Surrogate-model predictions

Compound, Space group, System, Theory, Remark, Result
polar orthorhombic HfO2, -, Li on Hf's site next to N on O's site, ML-predicted HSE06, shallow levels aren't counted, ε(+4/+2) − E_V 1.36 eV
4H-SiC, -, N_i defect and a single Lu atom replacing C on neighbouring sites, estimated HSE06, -, binding energy (positive if they attract) (Lu_C(-1) + N_i(0) → Lu_C–N_i(-1)) 0.95 eV
diamond cubic Si, -, C at a Si site paired with Pd replacing a Si atom, ML-estimated HSE06, -, pair binding energy at total charge 0 0.62 eV
wurtzite AlN, P63mc, Si_Al-Be_i pair, estimated HSE06, shallow levels aren't counted, "+3/+1 level, VBM-referenced 3.09 eV"
rutile SnO2, -, nearest-neighbour configuration of Sr at a site normally held by Sn and N substituting for O, ML-estimated HSE06, -, "complex binding energy, N_O(+2) + Sr_Sn(-1) → N_O–Sr_Sn(+1) 3.21 eV"
wurtzite GaN, -, Hf on Ga's site next to interstitial C, ML-predicted HSE06, shallow levels aren't counted, E(+1/0) − E_VBM 2.24 eV
alpha-quartz SiO2, P3221, B on the Si site paired with a Na_Si substitution, ML-HSE06, shallow levels aren't counted, E_C − ε(-2/-3) 3.42 eV
HfZrO4, Pc, "complex of Ta substituting for Hf and Li at a site normally held by Zr at nearest-neighbour separation, an ordered alloy", estimated HSE06, -, binding energy (attraction positive) for Li_Zr(0) + Ta_Hf(+1) → Li_Zr–Ta_Hf(+1) 0.31 eV